Neural-network predictions for known or invented materials.

ML-r²SCAN+U run on CoNb2(V2O7)3 (space group P21/c) finished: modulus of elasticity in shear = 33 GPa
ML-DFT (r2SCAN) run on TlTiAs4 (space group P21/c, No. 14) finished: modulus of elasticity in shear = 25 GPa
ML-DFT (r2SCAN) run on YTc3N6 (space group P6322, No. 182) finished: modulus of elasticity in shear = 105 GPa
ML-DFT (r2SCAN) run on Sc11Nb3Se4 (space group Pm, No. 6) finished: modulus of elasticity in shear = 42 GPa
ML-DFT (r2SCAN) run on Y5Co2Ga (space group I4/mcm, No. 140) finished: modulus of elasticity in shear = 20 GPa
ML-DFT (r2SCAN) run on Ca4IrAlSi2 (space group I4/mcm, No. 140) finished: modulus of elasticity in shear = 32 GPa
ML-r²SCAN+U run on Cd6In2S9 (space group P-31m, No. 162) finished: modulus of elasticity in shear = 29 GPa
ML-DFT (r2SCAN) run on Ti2La2AlC3 (space group P63mc, No. 186) finished: modulus of elasticity in shear = 60 GPa